Surrogate-model predictions for materials that may not exist.

We ran ML-r2SCAN on the Co_Mn + Mn_Co antisite pair in Mn<sub>2</sub>CoSn [Imm2, #44] (charge: 0) and found that its formation energy of a close antisite pair is 0.20 eV.